Machine-learning estimates, not calculations

wurtzite BeO, complex of an extra H atom between lattice sites and Si occupying one Be site at nearest-neighbour separation by ML-estimated HSE06 => binding energy (positive if they attract) (Fermi level at mid-gap) 1.48 eV
crystalline InGaZnO4, with Ga and Zn ordered in rows, single Fe atom replacing Zn and Mg occupying one Ga site on neighbouring sites by surrogate HSE06 => reaction energy gain for Fe_Zn(+1) + Mg_Ga(0) → Fe_Zn–Mg_Ga(+1) 0.45 eV
sapphire (Al2O3), Mg-on-Al substitution immediately neighbouring Cd at a site normally held by Al by ML-predicted HSE06 => binding energy (positive if they attract) (Fermi level at the conduction band's bottom) -0.47 eV
wurtzite GaN, Mg on Ga's site next to Re on Ga's site by ML-HSE06 => pair binding energy at total charge -1 0.17 eV